Surrogate-model predictions

1. C2/m NbAs2(001) on P-3m1 Er2O2Se(0001): surrogate r²SCAN+rVV10 (remark: this method failed a lab check: work of separation) separation work 1.7 J m-2
2. Fm-3m TaC(100) on P212121 ZnO2H2(001): surrogate r²SCAN+rVV10 (remark: this method failed a lab check: work of separation) separation work 1.15 J m-2
3. P-43m Cu3TaS4(110) on P-4m2 AlGaAs2(112) [zincblende (110)]: surrogate r²SCAN+rVV10 separation work 0.89 J m-2
4. Fm-3m NdTe(100) on Fm-3m TbTe(100): surrogate r²SCAN+rVV10 separation work 1.13 J m-2
5. I41/amd Mo2N(100) on P63/mmc Tm(10-10): surrogate r²SCAN+rVV10 separation work 3.41 J m-2
6. P6_3/mmc Hf(0001) on P4/nmm Bi2OS2(001): surrogate r²SCAN+rVV10 (remark: this method failed a lab check: work of separation) separation work 3.17 J m-2
7. P6/mmm LaGa2(0001) on F-43m SiC(110): surrogate r²SCAN+rVV10 (remark: this method failed a lab check: work of separation) separation work 2.65 J m-2
8. Fm-3m TiC(100) on R-3m CsICl2(11-20): surrogate r²SCAN+rVV10 (remark: this method failed a lab check: work of separation) separation work 0.23 J m-2
9. Fm-3m Co2MnSi(111) on I-42d CuInSe2(101): surrogate r²SCAN+rVV10 (remark: this method failed a lab check: work of separation) separation work 2.3 J m-2
10. Pnma ZrPtGe(001) on Fm-3m Tl2PtCl6(111): surrogate r²SCAN+rVV10 (remark: this method failed a lab check: work of separation) separation work 1.1 J m-2
11. Fe(110) on ZrO2(−111) (baddeleyite structure): surrogate r²SCAN+rVV10 (remark: this method failed a lab check: a work of adhesion's change between two substrates) ideal work of separation (W_sep) 1.71 J m-2
12. I4/mmm La2O2Te(103) on Pm-3m CsBr(110): surrogate r²SCAN+rVV10 separation work 0.39 J m-2
13. R-3m KNdS2(0001) on R-3m KLaTe2(0001): surrogate r²SCAN+rVV10 separation work 0.77 J m-2
14. film of Ta(110) on MgF2(100): surrogate r²SCAN+rVV10 (remark: this method failed a lab check: a work of adhesion's change between two substrates) ideal work of separation (W_sep) 0.72 J m-2
15. P42/mnm MoO2(001) on P21/m NbSe3(001): surrogate r²SCAN+rVV10 separation work 1.07 J m-2
16. R-3m RbDyS2(10-11) on Pmn2_1 Cu3PSe4(110): surrogate r²SCAN+rVV10 separation work 0.53 J m-2